K2CuI4 in P4/mmm / ML-r²SCAN+U+rVV10 / net magnetic moment 0.000 μB per atom
Zr4GeN3 in P63/mmc / ML-r2SCAN meta-GGA / vibrational free energy (600 K) -78 meV/atom